IrTe<sub>2</sub>/h-BN monolayer junction / ML-r²SCAN+rVV10 with HSE06 band edges (remark: this method failed a lab check) / n-type Schottky barrier 3.8 eV
Cr (110)/BiOBr monolayer junction / ML-r²SCAN+rVV10 with HSE06 band edges (remark: this method failed a lab check) / n-type Schottky barrier -0.6 eV
Fe (100)/WSSe monolayer (S side down) junction / ML-r²SCAN+rVV10 with HSE06 band edges (remark: this method failed a lab check) / n-type Schottky barrier 0.4 eV
PdBi<sub>2</sub>/WSSe monolayer (S side down) junction / ML-r²SCAN+rVV10 with HSE06 band edges (remark: this method failed a lab check) / n-type Schottky barrier 0.3 eV
NiSi<sub>2</sub> (111)/SnSe monolayer junction / ML-r²SCAN+rVV10 with HSE06 band edges (remark: this method failed a lab check) / n-type Schottky barrier 0.8 eV
Sn (101)/HfS<sub>2</sub> monolayer junction / ML-r²SCAN+rVV10 with HSE06 band edges (remark: this method failed a lab check) / n-type Schottky barrier 0.3 eV
graphite/WSSe monolayer (S side down) junction / ML-r²SCAN+rVV10 with HSE06 band edges (remark: this method failed a lab check) / n-type Schottky barrier 0.5 eV
TaC (100)/MoTe<sub>2</sub> monolayer junction / ML-r²SCAN+rVV10 with HSE06 band edges (remark: this method failed a lab check) / n-type Schottky barrier 0.3 eV